Estimated by a model fitted to DFT

ML-predicted r2SCAN+rVV10 predicts that V$_{5}$Si$_{3}$(101)/rhombohedral Al$_{2}$O$_{3}$(01$\bar{1}$2) (remark: this method failed a lab check: work of separation) has a work of separation of 2.13 J/m².
ML-predicted r2SCAN+rVV10 gives CrO$_{2}$(110)/CuAlSe$_{2}$(101) (remark: this method failed a lab check: work of separation) a work of separation of 1.52 J/m².